Immm Nb3B4(001) on Pna21 MgSiN2(100), fit 2
functional: ML-r²SCAN+rVV10 with HSE06 band edges
remark: this method failed a lab check
n-SBH: 2.72 eV

β-Ga2O3/β-Al0.25In0.5Ga1.25O3 heterojunction, pseudomorphic on β-In0.25Ga1.75O3(010)
functional: an ML model of a dielectric-dependent hybrid + spin-orbit coupling
remark: this method failed a lab check
electron barrier from β-Ga2O3 into β-Al0.25In0.5Ga1.25O3: -0.21 eV

I4/mcm W2B(101) on Fd-3m Ge(100)
functional: ML-r²SCAN+rVV10
remark: this method failed a lab check
work of separation: 3.35 J/m2

crystalline Nb3Mo/a-ZrO2 gate stack, with 7 interfacial O atoms per nm²
functional: ML-r2SCAN
remark: a learned potential made the glass
work per unit area to separate the interface without relaxation: 3.01 J/m2

LiAgIn2S4 (I-4, No. 82), neutral vacant Ag site, Ag-rich
functional: ML-r²SCAN+rVV10
formation energy E_f: 1.44 eV

crystalline NbTaC2/a-ZrO2 gate stack, with 7 interfacial O atoms per nm²
functional: ML-r2SCAN
remark: a learned potential made the glass; this method failed a lab check
effective metal work function: 3.94 eV

Zn3O5F3 (Cc)
functional: ML-r²SCAN+U
hole mass: 8.7 m_0

NH4AgMoSe4 (I-4, No. 82), (110) facet, from the bulk band edges
functional: ML-HSE06
ionization potential: 5.87 eV

Sc3GaS6 (Cmc2_1, No. 36), (110) facet
functional: ML-r2SCAN
surface energy: 0.50 J/m2

β-Al0.5In0.5GaO3/β-Al0.5In0.25Ga1.25O3 on β-Al0.5Ga1.5O3(010)
functional: an ML model of a dielectric-dependent hybrid + spin-orbit coupling
remark: this method failed a lab check
hole barrier from β-Al0.5In0.5GaO3 into β-Al0.5In0.25Ga1.25O3: 0.13 eV

β-Al0.25In0.25Ga1.5O3/β-AlIn0.25Ga0.75O3 heterojunction, pseudomorphic on β-Ga2O3(−201)
functional: an ML model of a dielectric-dependent hybrid + spin-orbit coupling
remark: this method failed a lab check
electron barrier from β-Al0.25In0.25Ga1.5O3 into β-AlIn0.25Ga0.75O3: 0.52 eV

TaIr3PtAu (C2/m, No. 12)
functional: ML-r2SCAN
shear modulus: 116 GPa

RbMgBO3 (P2_13, No. 198), F incorporated on the O sublattice, in the growth that favours it most
functional: ML-r²SCAN with HSE06 band edges
remark: further charges may be stable
defect formation energy at mid-gap: 0.85 eV

CdSe(10-10) (P6_3mc) with an Au(111) (Fm-3m) overlayer
functional: ML-r²SCAN+rVV10 with HSE06 band edges
remark: this method failed a lab check
n-SBH: 0.38 eV

Ba2Y2Zn8O13 (Cm, No. 8)
functional: ML-r2SCAN
remark: without LO-TO splitting
ω_max(Γ): 643 1/cm

amorphous Te-S-Ga-Bi (9 at.% S, 5 at.% Ga and 4 at.% Bi, balance Te)
functional: ML-r²SCAN with HSE06's shift
remark: a learned potential made the glass; this method failed a lab check
predicted Tauc gap: 0.56 eV